Estimates for ideal, clean interfaces

## full-Heusler Co2MnGe(110) on top of orthorhombic FeSe2(101)
estimated r2SCAN+rVV10 results
remark: this method failed a lab check: work of separation
W_sep: 2.03 J/m2

## Im-3m Cr(100) on I4/mmm K2HgO2(001)
estimated r2SCAN+rVV10 results
remark: this method failed a lab check: work of separation
W_sep: 0.28 J/m2

## tetragonal Si3Ge(112) [diamond structure (110)] on top of tetragonal CuInS2(110)
estimated r2SCAN+rVV10 results
W_sep: 2.02 J/m2

## face-centered cubic Al(100) on top of monoclinic LaTaO4(001)
estimated r2SCAN+rVV10 results
remark: this method failed a lab check: work of separation
W_sep: 0.77 J/m2

## monoclinic NbAs2(10-1) on top of γ-Ni(111)
estimated r2SCAN+rVV10 results
W_sep: 2.79 J/m2

## hexagonal Ta2GaC(0001) on top of orthorhombic SrBi2Ta2O9(100)
estimated r2SCAN+rVV10 results
remark: this method failed a lab check: work of separation
W_sep: 4.02 J/m2

## body-centered cubic W(110) on top of monoclinic TaS3(10-1)
estimated r2SCAN+rVV10 results
W_sep: 1.68 J/m2

## tetragonal NbRu(101) on top of orthorhombic LiC(011)
estimated r2SCAN+rVV10 results
remark: this method failed a lab check: work of separation
W_sep: 2.09 J/m2

## Fm-3m Rh(111) on R-3m KLaTe2(0001)
estimated r2SCAN+rVV10 results
remark: this method failed a lab check: work of separation
W_sep: 0.39 J/m2

## Fm-3m YH2(111) on R-3 NaBiO3(0001)
estimated r2SCAN+rVV10 results
remark: this method failed a lab check: work of separation
W_sep: 5.82 J/m2

## cubic Li2Te(110) on top of cubic SiC2N4(100)
estimated r2SCAN+rVV10 results
W_sep: 0.94 J/m2

## P63/mmc Ti2AlN(10-10) on Cmcm TiSi2(001)
estimated r2SCAN+rVV10 results
W_sep: 1.9 J/m2

## orthorhombic Sr2SnS4(100) on top of cubic Cs2PtCl6(100)
estimated r2SCAN+rVV10 results
W_sep: 0.32 J/m2

## Fm-3m K2O(110) on Pn-3m SiC2N4(110)
estimated r2SCAN+rVV10 results
W_sep: 0.87 J/m2

## Pca21 CoAsS(100) on P4/nmm Bi2OS2(001)
estimated r2SCAN+rVV10 results
W_sep: 1.03 J/m2

## P-6m2 TaN(10-11) on P63/mmc Cd(10-10)
estimated r2SCAN+rVV10 results
W_sep: 2.71 J/m2

## interface between Ag(001) and TiAl-terminated antiperovskite-type Ti3AlN(111)
estimated r2SCAN+rVV10 results
remark: this method has passed no lab check, and failed one on pairs that react
W_sep: 2.76 J/m2

## interface between Zr(0001) and Co2Si-type Ni2Si(210)
estimated r2SCAN+rVV10 results
remark: this method has passed no lab check, and failed one on pairs that react
W_sep: 4.24 J/m2

## 3C-Ag(111) on top of rhombohedral perovskite LaCuO3(11-20)
estimated r2SCAN+rVV10 results
W_sep: 1.62 J/m2

## I4/m Ta4N5(100) on Fm-3m NbC(100)
estimated r2SCAN+rVV10 results
W_sep: 2.33 J/m2

## L12 ThRh3(100) on top of orthorhombic TiGe2(001)
estimated r2SCAN+rVV10 results
W_sep: 4.51 J/m2

## trigonal IrGe4(10-10) on top of CsCl-type TiTc(100)
estimated r2SCAN+rVV10 results
W_sep: 4.19 J/m2

## orthorhombic V6Si5(011) on top of tetragonal BaSe3(100)
estimated r2SCAN+rVV10 results
remark: this method failed a lab check: work of separation
W_sep: 2.04 J/m2

## hexagonal WB2(0001) on top of cubic Sr3SnO(100)
estimated r2SCAN+rVV10 results
W_sep: 2.21 J/m2

## cubic MgRh2O4(110) on top of rhombohedral CuGaO2(01-12)
estimated r2SCAN+rVV10 results
W_sep: 1.64 J/m2

## interface between Ga(010) and ZrO2(210) (polar orthorhombic hafnia type)
estimated r2SCAN+rVV10 results
remark: this method failed a lab check: a work of adhesion's change between two substrates
W_sep: 0.84 J/m2

## anti-ThCr2Si2-type Gd2BiO2(101) on top of hexagonal AlB2(0001)
estimated r2SCAN+rVV10 results
W_sep: 1.78 J/m2

## K2NiF4-type Ba2ZrS4(001) on top of anti-Ruddlesden-Popper Na4OI2(001)
estimated r2SCAN+rVV10 results
W_sep: 0.22 J/m2

## cubic PdCu3(100) on top of rhombohedral Sb2Te3(0001)
estimated r2SCAN+rVV10 results
remark: this method failed a lab check: work of separation
W_sep: 1.36 J/m2

## cubic ZrRh3(100) on top of CsCl-type ErMg(111)
estimated r2SCAN+rVV10 results
W_sep: 4.07 J/m2

## interface between Os(0001) and Si3N4(0001) (α-silicon nitride type)
estimated r2SCAN+rVV10 results
remark: this method failed its lab check
W_sep: 2.19 J/m2

## cubic HfB12(110) on top of hexagonal MoC(11-20)
estimated r2SCAN+rVV10 results
W_sep: 4.66 J/m2